Neither calculated nor measured, every value below is a machine-learned model's estimate of what the named method would find. Some random noise has been added.

ML-estimated HSE predicts the interstitial trapping energy for the C interstitial added to a monovacancy with four S substituted in its first shell in diamond cubic silicon (Fd-3m) (remark: all defects neutral) to be 0.2 eV.
The entry for interstitial vanadium held at a monovacancy with two B substituted in its first shell in diamond-cubic germanium records the ML-estimated HSE interstitial binding energy (relative to the existing neutral cluster and a distant neutral interstitial, positive if bound) as 4.19 eV.
The binding energy (positive if they attract) (between neutral defects) obtained with ML-estimated HSE for substitutional nickel complexed with substitutional antimony in germanium is 1.6 eV.
Result for Nb on Ge's site next to interstitial F in diamond-cubic Ge (Fd-3m), ML-estimated HSE level, association energy for neutral pair from neutral constituents (isolated defects minus complex): about 2.14 eV.
System: interstitial Fe next to interstitial vanadium in diamond cubic Si (Fd-3m); functional: ML-estimated HSE; binding energy (positive if they attract) (between neutral defects): 1.5 eV.
Applied to Mn on Ge's site next to interstitial Ta in diamond-cubic Ge (Fd-3m), ML-estimated HSE gives the binding energy of the complex for neutral pair from neutral constituents (positive means attraction) as about 2.76 eV.
In the ML-estimated HSE description of the Pt interstitial trapped by the vacancy-dopant cluster Sn3V in diamond cubic Si (Fd-3m), the sequential binding energy (energy with which the preformed neutral cluster holds one further neutral interstitial) is 2.44 eV.
Within the ML-estimated HSE approximation, the full dissociation energy (cost of separating the cluster into a vacancy and individual dopants, all neutral) for a complex of one vacancy and one Sn and three Sb on adjoining lattice sites in diamond-cubic Ge (Fd-3m) takes the value 4.8 eV.
Based on ML-estimated HSE, the binding energy E$_b$ (isolated defects minus complex) for neutral pair from neutral constituents for the F$_{\mathrm{Si}}$–Mn$_{\mathrm{i}}$ complex in zinc blende SiGe (F-43m, modeled as an ordered alloy) is estimated at about 2.2 eV.
ML-estimated HSE binding energy of the complex (neutral pair from neutral constituents, positive = bound) for Ga on Ge's site next to interstitial Ta in zinc-blende SiGe (F-43m, an ordered alloy): 1.6 eV.
ML-estimated HSE puts the pair binding energy for neutral pair from neutral constituents (energy cost of separating the pair) for the complex formed by a Ba substitutional and a Zn substitutional in diamond cubic Si at 2.14 eV.
The ML-estimated HSE prediction for the pairing energy for neutral defects (> 0 is attractive) of the Mo_i-Br_Ge complex in diamond-cubic germanium is about 1.7 eV.
The ML-estimated HSE value of the binding energy of the complex (neutral pair from neutral constituents, > 0 is attractive) for P on Si's site next to Y on Ge's site in zinc-blende SiGe (F-43m, an ordered alloy) is 1.9 eV.
If you need the interstitial-to-cluster binding energy for the complex formed when an interstitial Ti atom joins a vacancy decorated with two Ga on adjacent substitutional sites in diamond-cubic germanium (remark: all defects neutral), ML-estimated HSE gives 2.5 eV.
